Estimates, from a fitted model

Each compound, then its ML-estimated band gap [electronvolts]
KRhSe$_{2}$ | 1.2
RbNdZnTe3 (Cmcm) | 1.7
tetragonal PrZnAs$_{0.92}$P$_{0.08}$O (P4/nmm) | 1.8
hexagonal CaCdSO (P6$_{3}$mc) | 3.2
P$_{3}$H$_{8}$Br$_{2}$O$_{8}$ | 6.3
In$_{2}$NiSe$_{4}$ | 1.0
K$_{0.07}$Cs$_{0.93}$PbI$_{3}$ | 1.8
GaC$_{2}$H$_{6}$TeCl$_{3}$ | 3.2
Ca$_{4}$Te$_{3}$IrO$_{12}$ | 2.0
ZrN$_{0.92}$In$_{0.08}$I | 1.7
Zr$_{2}$ON$_{2}$ | 2.9
RbYCdS$_{3}$ | 3.2
monoclinic KCdSbSe$_{3}$ (P2$_{1}$/c) | 1.7
CsCdI3 | 3.3
BaNa$_{0.08}$Ag$_{1.92}$GeSe$_{3}$S | 1.7
Lu$_{0.7}$Yb$_{0.3}$VO$_{4}$ | 3.6